Estimates for ideal, clean interfaces

Fm-3m Ir(110) on R-3m CuCrO2(1-102) was studied in ML-r²SCAN+rVV10 (remark: this method failed a lab check: work of separation), where its work of separation per unit area equals 2.23 J m-2. Cr₂AlC(0001) [P6₃/mmc] on top of Al₄CO₄(110) [Cmc2₁] was studied in ML-r²SCAN+rVV10 (remark: this method failed a lab check: work of separation), where its work of separation per unit area equals 1.24 J m-2. Within ML-r²SCAN+rVV10, RuAl(111) [Pm3̄m] on top of YbHg(110) [Pm3̄m] is found to have a work of separation per unit area of 3.11 J m-2. Within ML-r²SCAN+rVV10, Fm-3m Co2MnAl(110) on P4/mbm V3B2(201) is found to have a work of separation per unit area of 5.16 J m-2.